Approximate values: calculated results with some random noise added.

System: a C–Ti defect pair (C_O–Ti_In) in bixbyite In₂O₃ (Ia-3); functional: approximate HSE; E_bind for neutral defects (energy cost of separating the pair): about 0.87 eV.
Density functional theory with approximate HSE puts the E_bind for neutral defects (energy cost of separating the pair) for Ge on Ga's site next to Sn on Ga's site in wurtzite GaN (P63mc) at -0.33 eV.
For a system consisting of a vacancy of O next to a vacancy of O in cubic Y2O3 (Ia-3), the approximate HSE E_bind for neutral defects (energy cost of separating the pair) is -0.08 eV.
The E_bind for neutral defects (energy cost of separating the pair) for a Ga–vacancy defect pair (Ga_Si–Va_Si) in Si, according to approximate HSE, is about 1.81 eV.
According to approximate HSE, the E_bind for neutral defects (energy cost of separating the pair) for a La–Na defect pair (La_Sr–Na_Sr) in antiferrodistortive SrTiO₃ (remark: sensitive to the host's soft mode; the perfect host can distort, which the reference lacks) equals 2.8 eV.
Our approximate HSE estimate of the E_bind for neutral defects (energy cost of separating the pair) for C on O's site next to S on O's site in monoclinic HfO2 (P21/c) (remark: a level of C_O–S_O may be missing) is about 2.37 eV.
The entry for a S–Si defect pair (S_O–Si_Ga) in β-Ga₂O₃ records the approximate HSE E_bind for neutral defects (energy cost of separating the pair) as -0.46 eV.
Here the E_bind for neutral defects (energy cost of separating the pair) for a vacancy of Te next to interstitial H in zinc-blende CdTe (F-43m) is given by approximate HSE as 0.89 eV.
Based on approximate HSE, the E_bind for neutral defects (energy cost of separating the pair) for a Mg–Mg defect pair (Mg_Ga–Mg_Ga) in GaN is estimated at -0.02 eV.
Approximate HSE | a Bi–Cl defect pair (Bi_Si–Clᵢ) in Si | E_bind for neutral defects (energy cost of separating the pair) | 0.12 eV
Approximate HSE E_bind for neutral defects (energy cost of separating the pair) for a H–O defect pair (Hᵢ–Oᵢ) in InGaZnO₄ (P2/m, alloy in an ordered configuration): 0.66 eV.
Approximate HSE predicts the E_bind for neutral defects (energy cost of separating the pair) for a C–Ga defect pair (C_Si–Ga_Si) in Si to be 0.6 eV.
Result for a S–H defect pair (S_O–Hᵢ) in ZnO, approximate HSE level, E_bind for neutral defects (energy cost of separating the pair): -0.4 eV.
The approximate HSE result for the E_bind for neutral defects (energy cost of separating the pair) of a Mg–H defect pair (Mg_Zr–Hᵢ) in monoclinic ZrO₂ (P2₁/c) is about 3.55 eV.
Evaluating the E_bind for neutral defects (energy cost of separating the pair) for a Si–vacancy defect pair (Si_Ga–Va_In) in CuAu-I ordered InGaAs₂ (alloy in an ordered configuration) (remark: Si_Ga–v_In can rearrange into a lower defect; v_In can rearrange into a lower defect) with approximate HSE gives 1.6 eV.
The E_bind for neutral defects (energy cost of separating the pair) for a F–H defect pair (F_O–Hᵢ) in InGaZnO₄ (P2/m, alloy in an ordered configuration), according to approximate HSE, is -0.36 eV.
